Estimates for ideal, clean interfaces

[surrogate r2SCAN+rVV10] AgMg(110) on C(111) (diamond structure) (remark: this method failed its lab check): work of separation W_sep = 1.01 J/m2
[surrogate r2SCAN+rVV10] ScAl3C3(0001) (P6_3/mmc) covered by PrB6(111) (Pm-3m) (remark: this method failed a lab check: work of separation): work of separation W_sep = 1.62 J/m2
[surrogate r2SCAN+rVV10] RbLuSe2(0001) (R-3m) covered by TiN(100) (Fm-3m) (remark: this method failed a lab check: work of separation): work of separation W_sep = 0.23 J/m2
[surrogate r2SCAN+rVV10] Pm(0001) (P6_3/mmc) covered by NbP(101) (I4_1md): work of separation W_sep = 3.49 J/m2
[surrogate r2SCAN+rVV10] Fm-3m Rh2P(111) on P-3m1 SrZn2P2(0001) (remark: this method failed a lab check: work of separation): work of separation W_sep = 2.28 J/m2
[surrogate r2SCAN+rVV10] MoSe2(0001) (P6_3/mmc) covered by Ho(10-10) (P6_3/mmc) (remark: this method failed a lab check: work of separation): work of separation W_sep = 1.46 J/m2
[surrogate r2SCAN+rVV10] Ga2O3(10-11) (R-3c) covered by Ti(10-11) (P6_3/mmc) (remark: this method failed a lab check: work of separation): work of separation W_sep = 4.17 J/m2
[surrogate r2SCAN+rVV10] Ir(111) (Fm-3m) covered by ZrB12(111) (Fm-3m): work of separation W_sep = 5.7 J/m2